These calculated values have been blurred a little, so none is exact

approximate HSE06 hybrid DFT predicts that a Ta substitutional on Hf adjacent to a La substitutional on Zr in monoclinic hafnium zirconate in Pc, #7 (alloy with ordered site occupancy) has a binding energy (positive if they attract) (La_Zr(-1) + Ta_Hf(+1) → La_Zr–Ta_Hf(0)) of 0.33 eV.
approximate HSE06 hybrid DFT gives Sc on Si's site next to interstitial O in 4H-SiC in P63mc a transition level above valence band (+1/0) of -0.28 eV.
approximate HSE06 hybrid DFT predicts that a N self-interstitial adjacent to a N self-interstitial in aluminium nitride has a binding energy (positive if they attract) (N_i(-1) + N_i(-1) → N_i–N_i(-2)) of 0.43 eV.
approximate HSE06 hybrid DFT gives a vacancy on the N sublattice adjacent to a Zn substitutional on Ga in gallium(III) nitride a binding energy (positive if they attract) (Zn_Ga(-1) + v_N(+1) → Zn_Ga–v_N(0)) of 1.31 eV.
approximate HSE06 hybrid DFT gives a vacancy on the O sublattice adjacent to a La substitutional on Zr in monoclinic zirconium oxide a binding energy (positive if they attract) (La_Zr(-1) + v_O(-1) → La_Zr–v_O(-2)) of 0.27 eV.
approximate HSE06 hybrid DFT predicts that Lu on Hf's site next to Sr on Hf's site in monoclinic HfO2 in P21/c (remark: the host may rearrange around Lu_Hf–Sr_Hf(+2); the host may rearrange around Lu_Hf–Sr_Hf(0)) has a transition level above valence band (+2/0) of 0.18 eV.
approximate HSE06 hybrid DFT gives an O substitutional on N adjacent to a C substitutional on N in h-boron nitride in P63/mmc, #194 a binding energy (positive if they attract) (Fermi level at the conduction band's bottom) of 0.51 eV.
approximate HSE06 hybrid DFT predicts that a Mg substitutional on Al adjacent to a Mg substitutional on Al in α-aluminium oxide in R-3c, #167 has a binding energy (positive if they attract) (Mg_Al(-1) + Mg_Al(-1) → Mg_Al–Mg_Al(-2)) of -0.57 eV.
approximate HSE06 hybrid DFT predicts that a vacancy on the O sublattice adjacent to a Si substitutional on Y in C-type yttrium(III) oxide has a binding energy (positive if they attract) (Si_Y(+1) + v_O(0) → Si_Y–v_O(+1)) of 0.82 eV.
approximate HSE06 hybrid DFT predicts that diffusion of interstitial Mg in zinc telluride (charge state +2) has a migration barrier (in all three dimensions) of 0.81 eV.
approximate HSE06 hybrid DFT predicts that an O self-interstitial adjacent to an O self-interstitial in alpha-quartz silicon dioxide has a binding energy (positive if they attract) (between neutral defects) of 2.08 eV.
approximate HSE06 hybrid DFT predicts that a vacancy on the Zn sublattice adjacent to an Al substitutional on Zn in monoclinic indium gallium zinc oxide in P2/m, #10 (alloy with ordered site occupancy) (remark: the host may rearrange around v_Zn(0)) has a binding energy (positive if they attract) (between neutral defects) of 2.42 eV.
approximate HSE06 hybrid DFT predicts that F on O's site next to Ti on Mg's site in MgO in Fm-3m has a binding energy (positive if they attract) (Fermi level at the conduction band's bottom) of -0.06 eV.
approximate HSE06 hybrid DFT predicts that a H interstitial adjacent to an Al substitutional on Si in sinoite (disilicon dinitride oxide) has a binding energy (positive if they attract) (Al_Si(-1) + H_i(+1) → Al_Si–H_i(0)) of 1.27 eV.
approximate HSE06 hybrid DFT gives a N substitutional on O adjacent to an Al substitutional on Si in zircon-type hafnium orthosilicate a binding energy (positive if they attract) (Al_Si(-1) + N_O(+4) → Al_Si–N_O(+3)) of 4.14 eV.
approximate HSE06 hybrid DFT gives a H interstitial adjacent to a vacancy on the Ti sublattice in rutile titania (remark: sensitive to the host's soft mode; the host may rearrange around v_Ti–H_i(0); the host may rearrange around v_Ti(0)) a binding energy (positive if they attract) (between neutral defects) of 1.93 eV.
approximate HSE06 hybrid DFT gives a Si substitutional on Al adjacent to a Mg substitutional on Al in rhombohedral perovskite lanthanum aluminum oxide a binding energy (positive if they attract) (Fermi level at the conduction band's bottom) of 0.12 eV.
approximate HSE06 hybrid DFT predicts that an O interstitial adjacent to a H interstitial in germanium (remark: at or just beyond a band edge in HSE06) has a transition level above valence band (+1/-1) of 0.96 eV.
approximate r2SCAN meta-GGA predicts that Sn migration by the interstitial mechanism in YF3 in Pnma (orthorhombic, charge +4) has a migration barrier (along [0 1 0]) of 1.24 eV.
approximate HSE06 hybrid DFT gives Ag on Zn's site next to Li on Zn's site in wurtzite ZnO in P63mc (remark: Li_Zn probably holds its hole too weakly here) a binding energy (positive if they attract) (Ag_Zn(0) + Li_Zn(-1) → Ag_Zn–Li_Zn(-1)) of 0.14 eV.
approximate HSE06 hybrid DFT predicts that Ti on Mo's site next to interstitial H in 2H-MoS2 in P63/mmc has a binding energy (positive if they attract) (between neutral defects) of 1.77 eV.
approximate HSE06 hybrid DFT gives a Ti substitutional on Si adjacent to a C substitutional on Si in beta-trisilicon tetranitride in P63/m, #176 a transition level above valence band (0/-1) of 3.2 eV.
approximate HSE06 hybrid DFT predicts that a vacancy on the As sublattice adjacent to a Mg substitutional on Ga in gallium(III) arsenide has a transition level above valence band (+2/0) of 0.13 eV.
approximate HSE06 hybrid DFT gives a H interstitial adjacent to a H interstitial in cuprite (dicopper oxide) a binding energy (positive if they attract) (between neutral defects) of 1.38 eV.
approximate HSE06 hybrid DFT predicts that F on O's site next to a vacancy of O in rutile GeO2 in P42/mnm has a transition level below conduction band (+3/+1) of 2.11 eV.
approximate HSE06 hybrid DFT gives a H interstitial adjacent to a Sb substitutional on Sn in rutile stannic oxide a binding energy (positive if they attract) (between neutral defects) of -0.58 eV.
approximate HSE06 hybrid DFT gives a Cl substitutional on S in 2H-tungsten disulphide (remark: at or just beyond a band edge in HSE06) a transition level below conduction band (0/-1) of -0.02 eV.
approximate HSE06 hybrid DFT gives a vacancy on the O sublattice adjacent to a La substitutional on Zr in tetragonal zirconium orthosilicate in I41/amd, #141 a binding energy (positive if they attract) (La_Zr(0) + v_O(+2) → La_Zr–v_O(+2)) of 0.73 eV.
approximate HSE06 hybrid DFT gives the Al–vacancy pair in elemental silicon a binding energy (positive if they attract) (Al_Si(-1) + v_Si(-1) → Al_Si–v_Si(-2)) of 0.72 eV.
approximate HSE06 hybrid DFT predicts that a H interstitial adjacent to a H interstitial in hexagonal lanthanum(III) oxide has a binding energy (positive if they attract) (Fermi level at mid-gap) of 0.02 eV.